{"compound": "AuSiP", "space_group": "R3m", "system": "(10-17) surface", "method": "ML-DFT-r2SCAN", "surface energy per unit area [J m-2]": 0.96}
{"compound": "monoclinic Na4Y3BiF16", "space_group": "C2, No. 5", "method": "ML-G0W0 with spin-orbit coupling", "estimated band gap [eV]": 9.15}
{"compound": "NdInS3", "space_group": "R3", "method": "ML-r2SCAN+rVV10", "incompressibility [GPa]": 74}
{"compound": "orthorhombic Li24Cd3Te10S5", "space_group": "Cmc2_1, No. 36", "system": "temperature: 300", "method": "ML-r2SCAN+rVV10", "direction-averaged phonon thermal conductivity of the isotopically pure crystal at 300 K from the Boltzmann transport equation with r2SCAN [W/(m·K)]": 1.36}